Rough figures, taken from calculations and perturbed at random

Crystal  Symmetry  Case  Method  Remark  Result
alpha-quartz SiO2  P3221  As in place of one Si atom paired with a B_Si substitution  approximate HSE06  the host may rearrange around As_Si–B_Si(-2)  binding energy when E_F lies at the conduction band's bottom -0.61 eV
m-ZrO2  -  single Sc atom replacing Zr and the F_O substitutional defect on neighbouring sites  approximate HSE06  -  binding energy associated with F_O(+1) + Sc_Zr(0) → F_O–Sc_Zr(+1) 0.15 eV
polar orthorhombic HfO2  Pca21  V_Hf vacancy next to an oxygen vacancy  approximate HSE06  -  transition level for -2/-3 relative to the VBM 5.47 eV
4H-SiC  -  vacant C site paired with an extra H atom between lattice sites at nearest-neighbour distance  approximate HSE06  -  binding energy for all-neutral constituents 3.26 eV
wurtzite GaN  P63mc  S at a site normally held by N in the first coordination shell of N at an interstitial site  approximate HSE06  -  neutral-state association energy 1.57 eV
zinc-blende GaAs  -  copper at a gallium site paired with zinc on the gallium site  approximate HSE06  -  transition level below conduction band (0/-1) 1.22 eV
sapphire (Al2O3)  -  substitutional Ge on the Al sublattice  approximate HSE06  some electrons of Ge_Al(-3) may be the host's own  -1/-3 thermodynamic level (from VBM) 8.32 eV
HfZrO4  Pc  Ta on the Hf sublattice immediately neighbouring a single O vacancy, an ordered alloy  approximate HSE06  -  fixed-charge binding energy for Ta_Hf(-1) + v_O(-1) → Ta_Hf–v_O(-2) 0.93 eV
diamond cubic Si  Fd-3m  In on Si's site next to Zn on Si's site  approximate HSE06  -  complex binding energy for total charge 0 1.46 eV
beta-Si3N4  -  C on N's site next to interstitial O  approximate HSE06  -  binding energy (positive if they attract) (C_N(0) + O_i(0) → C_N–O_i(0)) 1.94 eV
β-Ga2O3  -  Mg in place of one Ga atom next to Mg substituting for Ga  approximate HSE06  -  pair binding energy for a Fermi level at mid-gap -0.33 eV